Estimates, from a fitted model

Columns: ML-estimated bandgap [electronvolts]; ML-estimated thermal conductivity [W/(m K)]; ML-estimated linear thermal expansion coefficient [10⁻⁶/K]; ML-estimated polycrystalline shear modulus [GPa]
Mg3AsSb, 0.82 1.95 17.2 23.2
CsSn<sub>0.9</sub>Ge<sub>0.1</sub>Br<sub>3</sub>, 1.81 0.472 28.2 8.3
Tm<sub>0.94</sub>Lu<sub>0.06</sub>H<sub>3</sub>, 2.38 5.2 13.7 54
NbTl3Se4, 1.73 0.347 21.3 8.1
CFeAsN, 1.32 10.9 12.4 43.0
Gd<sub>2</sub>SiCl<sub>2</sub>, 0.34 2.20 17.7 20.6
NbRb<sub>3</sub>Te<sub>4</sub>, 1.83 0.75 33.3 5.5
K<sub>2</sub>TiCu<sub>2</sub>Se<sub>4</sub>, 1.73 1.09 22.2 16.5
Cu<sub>2</sub>GeSe<sub>0.3</sub>S<sub>2.7</sub>, 1.54 1.35 9.7 30.5
Sb<sub>2</sub>Se<sub>2.8</sub>S<sub>0.2</sub> [Pnma, no. 62], 1.17 0.80 19.6 14.1
Na<sub>0.3</sub>La<sub>1.84</sub>Ce<sub>0.16</sub>O<sub>2.92</sub>, 4.65 1.86 13.1 49.1
RbV(AgS2)2, 1.59 0.53 19.5 10.7
LiCoNO<sub>4</sub>, 3.24 2.18 24.5 28.4
Ir<sub>0.67</sub>STe, 0.84 6.7 9.4 54
Cs<sub>2</sub>W<sub>2</sub>O<sub>7</sub>, 3.72 1.29 20.7 21.9
Sr<sub>3</sub>P<sub>2</sub>H<sub>2</sub>O<sub>5</sub>, 5.28 2.04 17.9 29.3
K<sub>2</sub>Bi<sub>2</sub>SO<sub>4</sub>F<sub>6</sub> [P2<sub>1</sub>/c, no. 14], 4.23 0.73 24.8 18.2
La<sub>2</sub>ScSbO<sub>7</sub>, 4.43 2.02 8.8 82
SbBi<sub>0.05</sub>Te<sub>0.95</sub>Os, 0.27 5.01 8.2 80
Rb<sub>2</sub>NaTiF<sub>6</sub>, 3.09 1.43 23.3 23.2
Co<sub>0.96</sub>Cd<sub>0.04</sub>Br<sub>3</sub>, 1.83 1.15 26.3 8.3
Sn0.6Ge0.4S2, 2.83 2.66 10.4 14.0
SrBeF<sub>4</sub>, 10.77 2.91 16.4 28.8
SrLa<sub>2</sub>Zr<sub>3</sub>O<sub>10</sub>, 5.08 1.67 9.5 81